Machine-learning estimates, not calculations

estimated HSE06 run on monoclinic HfO2, complex of As on the O site and C replacing a Hf atom (remark: shallow levels aren't counted) finished: -3/-5 thermodynamic level (from VBM) = 5.45 eV
ML-HSE06 run on BN (F-43m), nearest-neighbor pair of an extra, interstitial H atom and Ba replacing a B atom (remark: shallow levels aren't counted) finished: thermodynamic charge transition level (0/-2) from the valence band = 5.31 eV
estimated HSE06 run on wurtzite ZnO, single N atom replacing O immediately neighbouring an extra F atom between lattice sites (remark: shallow levels aren't counted) finished: ε(+1/0) referenced to the valence band edge = 1.25 eV
ML-predicted HSE06 run on cubic GaP, Se on P's site next to interstitial K (remark: shallow levels aren't counted) finished: +2/0 charge-state transition energy above the VBM = 2.11 eV
ML-predicted HSE06 run on diamond cubic Si (Fd-3m), Cl_i-Ni_i pair (remark: shallow levels aren't counted) finished: E(+1/0) − E_VBM = 1.02 eV
ML-estimated HSE06 run on alpha-Ge, extra, interstitial O atom beside interstitial Fe (remark: shallow levels aren't counted) finished: transition level above valence band (+1/0) = 0.49 eV
ML-predicted HSE06 run on wurtzite GaN, Cr_i defect immediately neighbouring the Ca_Ga substitutional defect (remark: shallow levels aren't counted) finished: energy of the +2/+1 transition above the valence band top = 1.17 eV
ML-HSE06 hybrid DFT run on wurtzite aluminum nitride, pair made of the H interstitial and the vanadium interstitial (remark: shallow levels aren't counted) finished: (+1/+2) CTL above the VBM = 2.35 eV
surrogate HSE06 run on α-quartz SiO2, S in place of one O atom beside Be in place of one Si atom (remark: shallow levels aren't counted) finished: -1/-2 ionization level above the VBM = 4.65 eV
ML-estimated HSE06 run on cubic diamond (C), Au_C-Mg_C complex (remark: shallow levels aren't counted) finished: -1/-2 ionization level above the VBM = 3.77 eV
estimated HSE06 run on baddeleyite (ZrO2), Sc_Zr-Cu_i complex (remark: shallow levels aren't counted) finished: ε(+2/+1) referenced to the valence band edge = 0.68 eV
ML-predicted HSE06 run on zinc-blende SiGe, one N atom in place of a host Si atom next to B at a site normally held by Si, an ordered alloy (remark: shallow levels aren't counted) finished: transition level above valence band (-1/-2) = 1.02 eV
ML-HSE06 run on MgO (Fm-3m), Fe atom occupying a Mg site paired with substitutional Sc on the Mg sublattice (remark: shallow levels aren't counted) finished: thermodynamic +3/+2 level above the valence band = 0.08 eV
surrogate HSE06 run on 3C-SiC, empty Si lattice site as a nearest neighbour of the Te_Si substitutional defect (remark: shallow levels aren't counted) finished: transition level for +1/0 relative to the VBM = 1.65 eV
estimated HSE06 run on alpha-Al2O3 (R-3c), Sc on the Al sublattice as a nearest neighbour of the F-on-O substitution (remark: shallow levels aren't counted) finished: transition level for +1/-1 relative to the VBM = 6.97 eV
ML-estimated HSE06 run on hexagonal La2O3 (P-3m1), single C atom replacing La immediately neighbouring C on the O sublattice (remark: shallow levels aren't counted) finished: (+3/+1) level measured from the valence band maximum = 3.17 eV
ML-HSE06 run on zinc-blende GaAs (F-43m), Li_i interstitial beside a Mo_Ga substitution (remark: shallow levels aren't counted) finished: +1/0 level relative to the VBM = 0.78 eV
surrogate HSE06 run on HfZrO4 (Pc), first-neighbour pair formed by Cu on the Hf sublattice and one N atom in place of a host O atom, an ordered alloy (remark: shallow levels aren't counted) finished: ε(-3/-4) − E_V = 3.3 eV
surrogate HSE06 run on β-Ga2O3, nearest-neighbor pair of a Cu interstitial and substitutional Fe on the Ga sublattice (remark: shallow levels aren't counted) finished: transition level above valence band (+1/0) = 3.15 eV
ML-HSE06 run on beta-Si3N4 (P63/m), interstitial Na with Si occupying one N site as its nearest neighbour (remark: shallow levels aren't counted) finished: transition level above valence band (+2/0) = 2.45 eV
surrogate HSE06 run on alpha-quartz GeO2, La on Ge's site next to Si on Ge's site (remark: shallow levels aren't counted) finished: transition level for +1/0 relative to the VBM = 1.32 eV
ML-predicted HSE06 run on rutile TiO2, complex of gallium substituting for titanium and tungsten on the titanium site (remark: shallow levels aren't counted) finished: position of the +1/0 level above the VBM = 2.73 eV
estimated HSE06 run on cuprite (Cu2O), C on Cu's site next to Mg on Cu's site (remark: shallow levels aren't counted) finished: transition level above valence band (+1/0) = 1.02 eV